At the ML-r2SCAN level, As$_2$HfSi$_3$Te$_2$ [P3m1] shows a heat of formation of -0.3 eV atom⁻¹. According to ML-r2SCAN, Al$_4$Ca$_4$Ir$_3$LaO$_{16}$ [Fmm2] has a heat of formation of -2.7 eV atom⁻¹. According to ML-r2SCAN+rVV10, N$_2$Rb$_2$Te [C2/c] has a heat of formation of -0.7 eV atom⁻¹. At the ML-r2SCAN level, ordered Hf$_{0.5}$Zr$_{0.5}$PdSn [Pm] shows a heat of formation of -0.8 eV atom⁻¹. At the ML-r2SCAN+rVV10 level, SSc$_2$Se$_2$ [R$\bar{3}$m] shows a heat of formation of -2.0 eV atom⁻¹. At the ML-r2SCAN level, F$_{30}$In$_3$Ra$_2$Ru$_3$Tc$_2$ [R$\bar{3}$m] shows a heat of formation of -2.6 eV atom⁻¹. At the ML-r2SCAN+rVV10 level, Pd3PtInAg [Pmn2_1] shows a heat of formation of -0.3 eV atom⁻¹. According to ML-r2SCAN, Bi$_3$CoO$_6$ [P2] has a heat of formation of -1.2 eV atom⁻¹. At the ML-r2SCAN+D4 level, UO2(TeO4) [P-1] shows a heat of formation of -2.1 eV atom⁻¹. According to ML-r2SCAN+rVV10, Rh$_5$Sr [P6/mmm] has a heat of formation of -0.1 eV atom⁻¹. According to ML-r2SCAN+U, Li$_2$O$_9$Ti$_4$ [R3] has a heat of formation of -3.1 eV atom⁻¹. According to ML-r2SCAN+rVV10, Cl$_2$Hg$_2$P [C2/m] has a heat of formation of -0.6 eV atom⁻¹.